Machine-learning estimates for known or invented materials.

| formula | functional | remark | gravimetric density [g/cm3] |
|---|---|---|---|
| amorphous Al56Ca35P9 oxide | ML-r2SCAN+rVV10 | a learned potential made the glass | 2.92 |
| melt-quenched amorphous In0.1Ge0.29Se0.55S0.06 | ML-r2SCAN+rVV10 | a learned potential made the glass | 4.56 |
| Te15.3Ta12.8Zr3.1O68.8 glass | ML-r2SCAN+rVV10 | a learned potential made the glass | 6.31 |
| melt-quenched amorphous Sb0.19Se0.34S0.47 | ML-r2SCAN+rVV10 | a learned potential made the glass | 3.78 |
| melt-quenched amorphous B0.42Sc0.39Si0.19O1.595 | ML-r2SCAN+rVV10 | a learned potential made the glass | 2.80 |
| melt-quenched amorphous Sb0.12P0.07Se0.81 | ML-r2SCAN+rVV10 | a learned potential made the glass | 4.43 |
| melt-quenched amorphous In0.68Zn0.14Al0.09Ga0.09O1.43 | ML-r2SCAN+rVV10 | a learned potential made the glass | 6.33 |
| melt-quenched amorphous ZrMgOxNy (Zr:Mg = 90:10, O:N = 89:11) | ML-r2SCAN+rVV10 | a learned potential made the glass | 5.36 |
| a-Co0.75Fe0.15Mo0.1 | ML-r2SCAN | a learned potential made the glass | 8.92 |
| melt-quenched amorphous Al0.46Ca0.44Ba0.06Sr0.04O1.23 | ML-r2SCAN+rVV10 | a learned potential made the glass | 3.22 |
| melt-quenched amorphous Ta0.33H0.67 | ML-r2SCAN | a learned potential made the glass | 10.46 |
| melt-quenched amorphous Sn0.21Ge0.26S0.53 | ML-r2SCAN+rVV10 | a learned potential made the glass | 4.00 |
| melt-quenched amorphous Ge0.05Sb0.14Se0.65S0.16 | ML-r2SCAN+rVV10 | a learned potential made the glass | 4.27 |
| melt-quenched amorphous Hf0.28Al0.25Si0.24Zr0.23O1.875 | ML-r2SCAN+rVV10 | a learned potential made the glass | 5.37 |
| a-Fe0.69B0.2P0.11 | ML-r2SCAN | a learned potential made the glass | 6.99 |
| melt-quenched amorphous Zn0.79K0.21O0.895 | ML-r2SCAN+rVV10 | a learned potential made the glass | 4.81 |